Si₃N₄ (Pnma, No. 62), (101) facet by ML-r²SCAN → VBM depth below vacuum 5.90 eV
TeCu (P6₃/mmc, No. 194), pair of Cu_Te and Te_Cu antisite defects, charge: 0 by ML-r²SCAN → antisite pair formation energy (nearby sites) 2.45 eV
film of W(110) on VSi₂(0001) by ML-r2SCAN+rVV10 (remark: this method failed a lab check) → interfacial work of separation 5.16 J m⁻²
Mg₂SiS₄ (Pnma, No. 62), V_S by ML-HSE06 (remark: further charges may be stable) → (+1/0) donor level above the valence band 1.68 eV
Cr₄BaS₈ (C2/m, No. 12) by ML-r²SCAN → predicted energy gap 0.00 eV
Co₅Zr₂HfO₁₁ (P2₁/c, No. 14) by ML-r²SCAN → elastic shear modulus 62 GPa
KTa₀.₅Nb₀.₅O₃/K₀.₅Na₀.₅SbO₃ heterojunction grown on NdGaO₃(001) by an ML model of a dielectric-dependent hybrid with spin–orbit coupling (remark: this method failed a lab check) → conduction band offset of K₀.₅Na₀.₅SbO₃ with respect to KTa₀.₅Nb₀.₅O₃ -1.25 eV
TiRb₂Te₃I₁₃Br₅ (I4/mmm, No. 139) by ML-r2SCAN+rVV10 → hole effective mass mp* 1.09 mₑ
Gd9P (Amm2), (100) surface by ML-r²SCAN → vacuum work function 3.07 eV
V₂Ca₃O₈ (R-3m, No. 166), Vac_O, in the growth regime where the defect forms most readily by ML-r2SCAN with HSE06 band edges (remark: further charges may be stable) → formation energy with the Fermi level at midgap -0.24 eV
Bi₂Ga₃InLi₄Sb₁₄ (Pm, No. 6), temperature: 300 by ML-r2SCAN+rVV10 → directionally averaged lattice thermal conductivity κl at 300 K for a monoisotopic composition (Peierls–Boltzmann equation, r2SCAN) 1.16 W/mK
In₀.₅Al₀.₁₂₅Ga₀.₃₇₅As₀.₁₂₅Sb₀.₈₇₅/In₀.₈₇₅Al₀.₁₂₅As₀.₁₂₅Sb₀.₈₇₅ heterojunction grown on In₀.₅Al₀.₁₂₅Ga₀.₃₇₅As₀.₁₂₅Sb₀.₈₇₅(001) by ML-HSE06 with spin–orbit coupling (remark: this method failed a lab check) → conduction band offset of In₀.₈₇₅Al₀.₁₂₅As₀.₁₂₅Sb₀.₈₇₅ with respect to In₀.₅Al₀.₁₂₅Ga₀.₃₇₅As₀.₁₂₅Sb₀.₈₇₅ 0.00 eV